ML estimates for materials that may not exist (not calculations).

1. RbPtHCl6 [P1]: ML-r²SCAN+rVV10 hole eff. mass 4.8 m₀
2. Y$_{3}$LuSi$_{12}$NiPd$_{3}$ [Cmmm]: ML-r²SCAN, quasi-harmonic to first order α$_{V}$/3 at 300 K (r2SCAN) 10.1 10⁻⁶/K
3. InSc$_{3}$O$_{6}$ [R$\bar{3}$], Na interstitial: an ML model of the study of a defect (r²SCAN, against HSE06's band edges) (remark: further charges may be stable) formation energy of the defect with the Fermi level at mid-gap, under growth conditions that favour it 1.93 eV
4. Bi$_{4}$AsSe$_{7}$ [P$\bar{3}$m1]: ML-r²SCAN+rVV10 (remark: without LO-TO splitting) maximum zone-center phonon frequency (no LO-TO splitting) 202 cm^-1
5. glassy tantalum lanthanum niobium titanium oxide (La/(Ta+La+Nb+Ti) = 0.36, Nb/(Ta+La+Nb+Ti) = 0.13, Ti/(Ta+La+Nb+Ti) = 0.13): ML-r²SCAN (remark: a learned potential made the glass) static dielectric constant ε$_{0}$ 21.7
6. phosphorus trichloride [Pnma]: ML-r²SCAN+rVV10 formation energy from the elements -0.89 eV/atom
7. melt-quenched amorphous Fe-B-Mo-C (25 at.% B, 7 at.% Mo and 6 at.% C, balance Fe): ML-r²SCAN (remark: a learned potential made the glass) E$_{form}$ 0.07 eV/atom
8. Hf3ZrTe4As8 [Imm2]: ML-r²SCAN+rVV10 shear modulus G 41.8 GPa
9. PbCs$_{2}$Te$_{2}$ [P2$_{1}$/c]: ML-r²SCAN (remark: without LO-TO splitting) maximum zone-center phonon frequency (no LO-TO splitting) 147 cm^-1
10. Nb$_{2}$TaC$_{2}$ [Immm]: ML-r²SCAN ħω_p 4.86 eV
11. P42/mnm TiO2(101) on Pnma YFeO3(110), fit 2: ML-r²SCAN+rVV10 with HSE06 band edges valence-band offset (TiO$_{2}$ minus YFeO$_{3}$) 0.26 eV
12. Ge(TeO3)2 [Pa-3], O vacancy: ML-DD-RSH-CAM (remark: further charges may be stable) (0/-) acceptor level above the valence band 5.49 eV
13. TiNi/diamond (100) contact: ML-r²SCAN interface energy 2.85 J/m^2
14. La$_{0.5}$Y$_{0.5}$Ga$_{0.5}$Lu$_{0.5}$O$_{3}$/PbSn$_{x}$Ti$_{1-x}$O$_{3}$ (x = 0.25) on SrTiO$_{3}$(001): an ML model of a dielectric-dependent hybrid + spin-orbit coupling (remark: this method failed a lab check) valence-band offset (La$_{0.5}$Y$_{0.5}$Ga$_{0.5}$Lu$_{0.5}$O$_{3}$ minus PbSn$_{0.25}$Ti$_{0.75}$O$_{3}$) -0.83 eV
15. Ba$_{4}$Sb$_{4}$Se$_{11}$ [Pnnm]: ML-r²SCAN+rVV10 mean linear CTE at 300 K 17.2 10⁻⁶/K
16. SrMg4O8 [P21/c]: ML-HSE predicted energy band gap 5.16 eV
17. EuSrH$_{2}$I$_{2}$ [P4mm]: ML-r²SCAN+rVV10 (remark: without LO-TO splitting) maximum zone-center phonon frequency (no LO-TO splitting) 889 cm^-1
18. YSiAs$_{3}$ (100) [Pna2$_{1}$], from the bulk band edges: ML-HSE valence band maximum below the vacuum level 4.91 eV
19. Ru (0001) on top of rock salt-structured NaF (001): ML-r²SCAN+rVV10 with HSE06 band edges electron barrier height 4.35 eV
20. MoTe$_{2}$ (0001) (P6$_{3}$/mmc) on a PtGe$_{2}$ (101) (Pnnm) substrate: ML-r²SCAN+rVV10 (remark: this method failed a lab check) work of separation 0.64 J/m^2
21. amorphous Ti$_{x}$Ge$_{1-x}$O$_{2}$ (x = 0.7)–MoSe$_{2}$ monolayer interface: ML-r²SCAN with hybrid band edges (remark: a learned potential made the glass; this method failed a lab check) electron injection barrier 0.35 eV
22. beryllium selenide [Fm$\bar{3}$m], Se vacancy: ML-DD-RSH-CAM (remark: further charges may be stable) (+/0) donor level above the valence band 1.67 eV
23. Mg (0001) on top of antifluorite-structured Li$_{2}$O (111): ML-r²SCAN+rVV10 (remark: this method failed a lab check) work of separation 0.27 J/m^2
24. BaY$_{2}$F$_{8}$ (100) [Fddd]: ML-r²SCAN valence band maximum below the vacuum level 8.68 eV